{"formula": "Ca₂CuSi₆", "sg": "P2/c", "xc": "ML-r²SCAN", "ΔE_f [eV/atom]": -0.3}
{"formula": "Cu2MgV2O8", "sg": "P2", "xc": "ML-r²SCAN+U", "ΔE_f [eV/atom]": -2.0}
{"formula": "Nd₆SbIO₁₄", "sg": "P3̄", "xc": "ML-r²SCAN", "incompressibility [GPa]": 137}
{"formula": "Zr3In on Si(110)", "xc": "ML-r²SCAN with HSE06 band edges", "remark": "this method failed a lab check", "E_c − E_F at the interface [eV]": 0.3}
{"formula": "K₃HgZn₂F₉", "sg": "P3̄m1", "xc": "ML-r²SCAN", "ΔE_f [eV/atom]": -2.6}
{"formula": "P63/mmc Tc(0001) on Ia-3 In2O3(110)", "xc": "ML-r²SCAN+rVV10", "remark": "this method failed a lab check", "ideal work of separation (W_sep) [J/m^2]": 2.3}
{"formula": "amorphous Ge64Se22Te14", "xc": "ML-r²SCAN+D3", "remark": "a learned potential made the glass", "formation energy E_f [eV/atom]": 0.0}
{"formula": "Ca₂AgGa (111) surface", "sg": "Fm3̄m", "xc": "ML-r²SCAN", "WF [eV]": 2.8}
{"formula": "Na₅AgP₂", "sg": "P6₃/mmc", "xc": "ML-HSE06", "predicted band-gap energy [eV]": 1.2}
{"formula": "junction between MgSe and AlGaAs (Al content 31.25%), (001) orientation, at the in-plane lattice constant of InP", "xc": "ML-HSE06 with spin–orbit coupling", "remark": "this method failed a lab check", "conduction band discontinuity ΔE_c (positive if higher in Al₀.₃₁₂₅Ga₀.₆₈₇₅As) [eV]": -0.4}
{"formula": "Li3ZnPu2S6", "sg": "C2/m", "xc": "ML-HSE06", "predicted band-gap energy [eV]": 0.1}
{"formula": "GaSb/In0.375Ga0.625As0.5625P0.4375 on ZnTe(110)", "xc": "ML-HSE06 with spin–orbit coupling", "remark": "this method failed a lab check", "valence band discontinuity ΔE_v (positive if higher in GaSb) [eV]": 0.6}
{"formula": "Zr4CuAs", "sg": "I422", "xc": "ML-r²SCAN", "intraband plasma energy at the r2SCAN level [eV]": 3.0}
{"formula": "I-42d SiO2(100) on I4/mmm La2O2Te(102)", "xc": "ML-r²SCAN+rVV10 with HSE06 band edges", "valence band discontinuity ΔE_v (positive if higher in SiO₂) [eV]": -4.4}
{"formula": "Sr₂ZnSn₂", "sg": "C2/m", "xc": "ML-r²SCAN", "ΔE_f [eV/atom]": -0.6}
{"formula": "amorphous Nb44W41Ta15 oxide", "xc": "ML-r²SCAN+rVV10", "remark": "a learned potential made the glass", "ΔE_f [eV/atom]": -2.6}
{"formula": "TaTePt₆Se₆", "sg": "R3m", "xc": "ML-r²SCAN", "predicted band-gap energy [eV]": 0.0}
{"formula": "Zr₂LaNb₂O₇ (001) surface", "sg": "I4/mmm", "xc": "ML-r²SCAN", "WF [eV]": 2.2}
{"formula": "YNbO₄", "sg": "Pnc2", "xc": "ML-r²SCAN", "hole eff. mass [mₑ]": 3}
{"formula": "C₁₁H₁₅N₅OS₂", "sg": "P1̄", "xc": "ML-r²SCAN+rVV10", "hole eff. mass [mₑ]": 8}
{"formula": "film of Ni(111) on TiSi₂(001) (C49 structure)", "xc": "ML-r²SCAN+rVV10", "remark": "this method failed a lab check", "separation work [J/m^2]": 4.3}
{"formula": "BaY₄O₇ (100) surface", "sg": "Pnma", "case": "from the bulk band edges", "xc": "ML-HSE06", "valence band maximum below the vacuum level [eV]": 4.7}
{"formula": "SrCaTa₃NbGe₈O₂₈", "sg": "P1", "xc": "ML-r²SCAN", "incompressibility [GPa]": 80}
{"formula": "As(0001) contact to ML HfS₂", "xc": "ML-r²SCAN+rVV10", "unrelaxed work of adhesion [J/m^2]": 0.3}